Neural-network predictions for materials that may not exist.

## monoclinic B₄AsSeS₂ [P2/m]
ML-DFT-r2SCAN results
K0: 41.3 GPa

## Sc3Si5 on N-terminated diamond(111)
ML-r²SCAN with HSE06 band edges results
remark: this method failed a lab check
barrier height ΦBn: 1.90 eV

## (111) tetragonal In₂Al₂O surface [P4/mmm]
ML-r²SCAN+rVV10 results
electron work function: 4.02 eV

## Sr4Bi11 [P-1], (11-1) surface
ML-r²SCAN+rVV10 results
surface energy per unit area: 0.49 J m-2

## orthorhombic Sr₃LaMnCrO₈ [Amm2]
ML-r²SCAN+U and HSE06 results
static dielectric constant: 18.8

## FeRh(110) (Pm3̄m) on top of GdAlO₃(110) (Pnma)
ML-r²SCAN+rVV10 with HSE06 band edges results
remark: this method failed a lab check; 4f levels left out
barrier height ΦBn: 3.19 eV

## In0.5625Al0.4375As0.125P0.875/In0.4375Al0.125Ga0.4375P on InP(110)
ML-HSE06 with spin–orbit coupling results
remark: this method failed a lab check
Ev(In₀.₅₆₂₅Al₀.₄₃₇₅As₀.₁₂₅P₀.₈₇₅) - Ev(In₀.₄₃₇₅Al₀.₁₂₅Ga₀.₄₃₇₅P): -0.16 eV

## Sn4HfS6 [Cc]
ML-DFT-r2SCAN results
electronic part of the relative permittivity at the r²SCAN level: 9.5

## triclinic YGaCoSi [P1̄]
ML-DFT-r2SCAN results
modulus of rigidity: 66 GPa

## Mn3H7ClOSn [C2/m]
ML-r²SCAN+rVV10 results
mh: 3.3 m₀

## SrSnO₃/SrZrₓSn₁₋ₓO₃ (x = 0.5) heterostructure, pseudomorphic on KNbO₃(001)
an ML model of a dielectric-dependent hybrid with spin–orbit coupling results
remark: this method failed a lab check
Ec(SrZr₀.₅Sn₀.₅O₃) - Ec(SrSnO₃): 2.42 eV

## a-SiO₂/a-HfO₂ interface with Ag–Ca oxide interlayer (cation ratio 75:25)
ML-DFT-r2SCAN results
remark: a learned potential made the glass; this method failed a lab check; the HfO2 is largely crystalline
shift in threshold voltage: -0.977 V

## monoclinic Ta₇BiP [Cm]
ML-r²SCAN+rVV10 results
formation enthalpy: -0.18 eV/atom

## orthorhombic SnSe₂ (tin diselenide) [Fdd2], Sb at the Sn position (Sb(Sn))
ML-r²SCAN+rVV10 with HSE06 band edges results
remark: further charges may be stable
transition level ε(0/+) measured from the VBM: 1.17 eV

## trigonal TlCr(NbO₄)₂ [P3̄]
ML-r²SCAN+U results
estimated bandgap energy: 2.74 eV

## Ta2Se3 [C2/m], Ta and Se on each other's sites, charge: 0
ML-r²SCAN+rVV10 results
site-exchange energy for two neighboring atoms: 6.20 eV

## InₓGa₁₋ₓAs (x = 0.5)/AlₓGa₁₋ₓSb (x = 0.0625) heterostructure, pseudomorphic on Al₀.₉₃₇₅Ga₀.₀₆₂₅As₀.₃₁₂₅P₀.₆₈₇₅(001)
ML-HSE06 with spin–orbit coupling results
remark: this method failed a lab check
Ev(In₀.₅Ga₀.₅As) - Ev(Al₀.₀₆₂₅Ga₀.₉₃₇₅Sb): -0.95 eV

## In₀.₆₂₅Al₀.₁₈₇₅Ga₀.₁₈₇₅As/InAs₁₋ₓPₓ (x = 0.8125) heterostructure, pseudomorphic on GaP₀.₃₁₂₅Sb₀.₆₈₇₅(001)
ML-HSE06 with spin–orbit coupling results
remark: this method failed a lab check
Ev(In₀.₆₂₅Al₀.₁₈₇₅Ga₀.₁₈₇₅As) - Ev(InAs₀.₁₈₇₅P₀.₈₁₂₅): 0.24 eV

## tetragonal PbBeO₂ [P4₂/mnm]
ML-DD-r²SCANH with spin-orbit coupling results
estimated bandgap energy: 3.50 eV

## BaLaAl6Co2 [P-31m]
ML-DFT-r2SCAN results
formation enthalpy: -0.34 eV/atom

## Au3Zn on Ge(001)
ML-r²SCAN with HSE06 band edges results
remark: this method failed a lab check
barrier height ΦBn: 0.66 eV

## Nd₂O₂Se(011̄1) (P3̄m1) on top of Ga₂AsP(100) (P4̄m2) [zincblende (110)]
ML-r²SCAN+rVV10 with HSE06 band edges results
remark: 4f levels left out
Ev(Nd₂O₂Se) - Ev(Ga₂AsP): -0.93 eV

## monoclinic ordered Mn₂NbAl₀.₄Ga₀.₆O₆ [P2₁/c]
ML-r²SCAN+U results
mh: 12.8 m₀

## hexagonal Ru₂Al₅ [P6₃/mmc]
ML-DFT-r2SCAN results
average linear thermal expansion coefficient at 300 K: 7.9 10⁻⁶/K

## cubic ordered Cd₀.₇₅Zn₀.₂₅Se [P4̄3m], Er at the Zn position (Er(Zn)), in the growth that favours it most
ML-r²SCAN+rVV10 with HSE06 band edges results
remark: further charges may be stable
midgap formation energy: 0.41 eV

## Ag₂ZnSiS₄(010) (Pc) on top of TaBO₄(100) (I4₁/amd), lattice match 2
ML-r²SCAN+rVV10 with HSE06 band edges results
Ev(Ag₂ZnSiS₄) - Ev(TaBO₄): 2.71 eV

## hexagonal TmAgSn [P6₃mc]
ML-DFT-r2SCAN results
bulk resistivity at room temperature: 27.2 micro-ohm cm

## non-crystalline Co₀.₄₉P₀.₃₁B₀.₁₅Fe₀.₀₅
ML-DFT-r2SCAN results
remark: a learned potential made the glass
density: 6.76 g/cm3

## MnO4 [P-43n], (211) surface
ML-DFT-r2SCAN results
surface energy per unit area: 0.12 J m-2

## (112̄1) hexagonal Ho₆FeBi₂ surface [P6̄2m]
ML-DFT-r2SCAN results
electron work function: 3.23 eV

## orthorhombic SrCoO₂Br [Cmcm]
ML-DFT-r2SCAN results
electronic part of the relative permittivity at the r²SCAN level: 4.02

## HfTe₂/GeS monolayer
ML-r²SCAN+rVV10 results
unrelaxed work of adhesion: 0.27 J m-2